Estimated by a model fitted to DFT

At the surrogate r2SCAN+rVV10 level, anti-ThCr2Si2-type La2BiO2(103) grown on tetragonal La2O2Te(103) (remark: this method failed a lab check: work of separation) shows a work of separation of 1.6 J/m².
At the surrogate r2SCAN+rVV10 level, cubic ScAl3(110) grown on rhombohedral BiFeO3(11-20) (remark: this method failed a lab check: work of separation) shows a work of separation of 3.25 J/m².
According to surrogate r2SCAN+rVV10, Pm-3m YAg(111) on Fm-3m PtSn2(110) has a work of separation of 2.17 J/m².
At the surrogate r2SCAN+rVV10 level, P63/mmc Mg(0001) on Fm-3m PbSe(100) (remark: this method failed a lab check: work of separation) shows a work of separation of 0.75 J/m².
According to surrogate r2SCAN+rVV10, Sn(100) on YAlO3(100) (orthorhombic perovskite structure) (remark: this method failed a lab check: a work of adhesion's change between two substrates) has a work of separation of 0.74 J/m².
According to surrogate r2SCAN+rVV10, Ta(110) on LaInO3(001) (orthorhombic perovskite structure) (remark: this method failed a lab check: a work of adhesion's change between two substrates) has a work of separation of 3.73 J/m².
At the surrogate r2SCAN+rVV10 level, P4132 Ta3Al2C(110) on I-42d SiO2(100) (remark: this method failed a lab check: work of separation) shows a work of separation of 2.74 J/m².
According to surrogate r2SCAN+rVV10, P-31c Ti3O(10-10) on I41/amd Sn(101) has a work of separation of 2.75 J/m².
According to surrogate r2SCAN+rVV10, rhombohedral Sb(0001) grown on fcc Ag(100) has a work of separation of 1.06 J/m².
At the surrogate r2SCAN+rVV10 level, orthorhombic ScGe2(021) grown on hexagonal Si3N4(10-10) (remark: this method failed a lab check: work of separation) shows a work of separation of 1.9 J/m².
At the surrogate r2SCAN+rVV10 level, I4/mcm Ta5Ge3(110) on Pm-3m Cu3Au(100) shows a work of separation of 3.81 J/m².
At the surrogate r2SCAN+rVV10 level, hexagonal Tb(0001) grown on rhombohedral RbYS2(10-14) (remark: this method failed a lab check: work of separation) shows a work of separation of 0.97 J/m².
According to surrogate r2SCAN+rVV10, tetragonal MnAl(001) grown on tetragonal BaCu2O2(001) (remark: this method failed a lab check: work of separation) has a work of separation of 1.92 J/m².
According to surrogate r2SCAN+rVV10, stannite Cu2CdSnTe4(101) grown on hexagonal GaN(11-20) has a work of separation of 0.8 J/m².
According to surrogate r2SCAN+rVV10, perovskite LaRhO3(001) grown on cubic RbCaF3(110) has a work of separation of 1.02 J/m².
According to surrogate r2SCAN+rVV10, cubic LaPb3(100) grown on α-GaGeTe(0001) (remark: this method failed a lab check: work of separation) has a work of separation of 0.6 J/m².